| crystal | functional | remark | result |
|---|---|---|---|
| Al0.625Ga0.375As/Al0.4375Ga0.5625As on GaAs(001) | ML-HSE06+SOC | this method failed a lab check | conduction band step from Al₀.₆₂₅Ga₀.₃₇₅As to Al₀.₄₃₇₅Ga₀.₅₆₂₅As 0.1 eV |
| ZnTe/In₀.₃₁₂₅Al₀.₆₈₇₅As₀.₅₆₂₅Sb₀.₄₃₇₅ heterojunction, (001) orientation, at the in-plane lattice constant of InP | ML-HSE06+SOC | this method failed a lab check | conduction band step from ZnTe to In₀.₃₁₂₅Al₀.₆₈₇₅As₀.₅₆₂₅Sb₀.₄₃₇₅ -0.4 eV |
| ZnTe/Al₀.₀₆₂₅In₀.₉₃₇₅As heterojunction, (001) orientation, at the in-plane lattice constant of InP | ML-HSE06+SOC | this method failed a lab check | conduction band step from ZnTe to In₀.₉₃₇₅Al₀.₀₆₂₅As -1.5 eV |
| Si/Zn₀.₈₇₅Cd₀.₁₂₅S₀.₁₈₇₅Se₀.₈₁₂₅ heterojunction, (110) orientation, at the in-plane lattice constant of Si | ML-HSE06+SOC | this method failed a lab check | conduction band step from Si to Zn₀.₈₇₅Cd₀.₁₂₅S₀.₁₈₇₅Se₀.₈₁₂₅ 0.2 eV |
| Al0.6875Ga0.3125As/Al0.1875Ga0.8125As0.8125P0.1875 on AlP(001) | ML-HSE06+SOC | this method failed a lab check | conduction band step from Al₀.₆₈₇₅Ga₀.₃₁₂₅As to Al₀.₁₈₇₅Ga₀.₈₁₂₅As₀.₈₁₂₅P₀.₁₈₇₅ 0.3 eV |
| In₀.₃₁₂₅Al₀.₆₈₇₅As₀.₅P₀.₅/In₀.₁₈₇₅Al₀.₃₁₂₅Ga₀.₅P heterojunction, (001) orientation, at the in-plane lattice constant of GaAs | ML-HSE06+SOC | this method failed a lab check | conduction band step from In₀.₃₁₂₅Al₀.₆₈₇₅As₀.₅P₀.₅ to In₀.₁₈₇₅Al₀.₃₁₂₅Ga₀.₅P -0.1 eV |
| Zn0.4375Cd0.5625Se/GaAs0.75Sb0.25 on Si0.3125Ge0.6875(001) | ML-HSE06+SOC | this method failed a lab check | conduction band step from Zn₀.₄₃₇₅Cd₀.₅₆₂₅Se to GaAs₀.₇₅Sb₀.₂₅ 0.4 eV |
| Al₀.₆₈₇₅In₀.₃₁₂₅Sb/Ga₀.₆₈₇₅In₀.₃₁₂₅As heterojunction, (001) orientation, at the in-plane lattice constant of InAs₀.₈Sb₀.₂ | ML-HSE06+SOC | this method failed a lab check | conduction band step from In₀.₃₁₂₅Al₀.₆₈₇₅Sb to In₀.₃₁₂₅Ga₀.₆₈₇₅As -1.4 eV |
| GaSb₀.₈₁₂₅As₀.₁₈₇₅/In₀.₁₂₅Ga₀.₈₇₅As₀.₀₆₂₅Sb₀.₉₃₇₅ heterojunction, (001) orientation, at the in-plane lattice constant of InAs | ML-HSE06+SOC | this method failed a lab check | conduction band step from GaAs₀.₁₈₇₅Sb₀.₈₁₂₅ to In₀.₁₂₅Ga₀.₈₇₅As₀.₀₆₂₅Sb₀.₉₃₇₅ 0.1 eV |
| In0.25Al0.75Sb/Al0.375Ga0.625Sb on Al0.75Ga0.25Sb(110) | ML-HSE06+SOC | this method failed a lab check | conduction band step from In₀.₂₅Al₀.₇₅Sb to Al₀.₃₇₅Ga₀.₆₂₅Sb -0.2 eV |
| Mg₀.₇₅Hg₀.₂₅S/GaSb₀.₂₅As₀.₇₅ heterojunction, (001) orientation, at the in-plane lattice constant of GaP₀.₉₃₇₅Sb₀.₀₆₂₅ | ML-HSE06+SOC | this method failed a lab check | conduction band step from Hg₀.₂₅Mg₀.₇₅S to GaAs₀.₇₅Sb₀.₂₅ 0.3 eV |
| Ge₀.₀₃₁₂₅Si₀.₉₆₈₇₅/InAs heterojunction, (001) orientation, at the in-plane lattice constant of InAs | ML-HSE06+SOC | this method failed a lab check | conduction band step from Si₀.₉₆₈₇₅Ge₀.₀₃₁₂₅ to InAs 0.1 eV |
| Ga₀.₄₃₇₅Al₀.₅₆₂₅P/In₀.₂₅Al₀.₅Ga₀.₂₅As₀.₉₃₇₅Sb₀.₀₆₂₅ heterojunction, (001) orientation, at the in-plane lattice constant of Al₀.₃₇₅Ga₀.₆₂₅As | ML-HSE06+SOC | this method failed a lab check | conduction band step from Al₀.₅₆₂₅Ga₀.₄₃₇₅P to In₀.₂₅Al₀.₅Ga₀.₂₅As₀.₉₃₇₅Sb₀.₀₆₂₅ 0.3 eV |
| InP₀.₂₅As₀.₇₅/In₀.₅Al₀.₅As₀.₅₆₂₅P₀.₄₃₇₅ heterojunction, (001) orientation, at the in-plane lattice constant of GaAs | ML-HSE06+SOC | this method failed a lab check | conduction band step from InAs₀.₇₅P₀.₂₅ to In₀.₅Al₀.₅As₀.₅₆₂₅P₀.₄₃₇₅ 0.8 eV |
| GaAs/AlSb heterojunction, (110) orientation, at the in-plane lattice constant of InP | ML-HSE06+SOC | this method failed a lab check | conduction band step from GaAs to AlSb 0.6 eV |
| Ge/AlP on Si0.0625Ge0.9375(001) | ML-HSE06+SOC | this method failed a lab check | conduction band step from Ge to AlP -0.5 eV |